Approximate values from a learned model for real and hypothetical materials (not simulated directly):

Crystal & Space group & System & Method & Remark & Result \\
\hline
SiIn2 & Pnma & (013) surface & an ML model of the study of adsorption in HSE06 (starting from r2SCAN's structures) & - & adsorption energy of NH3 by HSE06 -0.5 eV \\
HfPd$_3$/AlAs(001) & - & - & ML-r2SCAN with HSE06 band edges & this method failed a lab check & electron barrier 0.9 eV \\
Na2GeP2 & Ibam & (010) surface & ML-r2SCAN & - & surface energy 0.3 J/m² \\
CrRh5Cu2 & I4/mmm & (112) surface & ML-RPBE & - & adsorption energy of H by RPBE -0.5 eV \\
amorphous Si-Ti-Sr-Y-O (cation ratio Si:Ti:Sr:Y = 41:31:20:8) & - & - & an ML model of a learned potential & - & density 3.6 g/cm³ \\
SrCaSi & Pnma, No. 62 & V$_\text{Sr}^{0}$, Sr-rich & ML-r2SCAN & - & defect formation energy 2.7 eV \\
amorphous W-Ta-O (cation ratio W:Ta = 61:39) & - & - & ML-r2SCAN+rVV10 & a learned potential made the glass & Young's modulus 50 GPa \\
monolayer TiS3 on PtTe2 & - & - & ML-r2SCAN+rVV10 with HSE06 band edges & this method failed a lab check & electron barrier 0.3 eV \\
largely disordered Pb$_3$Ni/a-SiO$_2$ interface & - & - & ML-r2SCAN & a learned potential made the glass; this method failed a lab check & effective work function 3.9 eV \\
AgNiPd$_2$O$_6$ & C2/m, No. 12 & - & ML-r2SCAN+U & without LO-TO splitting & top optical phonon 604 cm⁻¹ \\
Ca$_4$SnO$_5$ & P4/n, No. 85 & - & ML-r2SCAN+rVV10 & - & estimated band gap 1.5 eV \\
amorphous Zn59Mg19Sn17W5 oxide & - & - & ML-r2SCAN+rVV10 & a learned potential made the glass & Young's modulus 105 GPa \\